Estimates for ideal, clean interfaces

- cubic NaCl (100)/cubic InAs (100) stack: estimated r²SCAN+rVV10 work of separation 0.25 J m-2
- Pm-3m YAg(110) on Pbcn V2C(110): estimated r²SCAN+rVV10 work of separation 3.31 J m-2